Output of a DFT surrogate (not simulated directly).

With ML-r²SCAN+rVV10 with HSE06 band edges, we obtain for BaSb2O6(11-20) on a LaOF(101) substrate a band offset VBM(film) − VBM(substrate) of -1.10 eV.
Calculations on PbTe(110) on a BAs(110) substrate with ML-r²SCAN+rVV10 with HSE06 band edges yield a band offset VBM(film) − VBM(substrate) of -0.28 eV.